formula & space group & method & ratio of bulk modulus to shear modulus \\
\hline
Cr5SnPd2Pt16 & P4_2/mmc & ML-DFT (r2SCAN) & 2.82 \\
MgZr4Cu3 & P4/mmm & ML-DFT (r2SCAN) & 2.79 \\
Ba8MgRh5 & I-4 & ML-DFT (r2SCAN) & 2.61 \\
Li2YMg2Sc2Ti2S11 & P1 & ML-DFT (r2SCAN) & 1.89 \\
Sr3YAs3 & P6_3/mcm & ML-r2SCAN+rVV10 & 1.72 \\
LaHfThGaPt6 & I4mm & ML-DFT (r2SCAN) & 3.08 \\
Mg5(AsO4)3F & P-1 & ML-DFT (r2SCAN) & 1.79 \\
Au13In2 & P-1 & ML-DFT (r2SCAN) & 7.45 \\